compound; theory; remark; Schottky barrier to the conduction band [eV]
1L PtS2 in contact with Sn(100); ML-r²SCAN+rVV10 with HSE06 band edges; this method failed a lab check; 0.75
Ni3Sn4(20-1) on top of tetragonal BaTiO3(100); ML-r²SCAN+rVV10 with HSE06 band edges; this method failed a lab check; 0.14